Learned estimates of DFT results for materials that may not exist (not simulated directly):

ML-r2SCAN run on intermetallic NdCoAu4 (No. 51) finished: phonon-limited resistivity at 300 K = 42.4 μΩ cm
ML-r2SCAN run on bismuth indium tin telluride (BiInSn6Te8) (No. 71) finished: phonon-limited resistivity at 300 K = 71 μΩ cm
ML-PBEsol + SOC run on YGeTe (No. 129) finished: phonon-limited resistivity at 300 K = 27.4 μΩ cm
ML-r2SCAN run on Zr2CuNi4BiP8 (No. 70) finished: phonon-limited resistivity at 300 K = 50 μΩ cm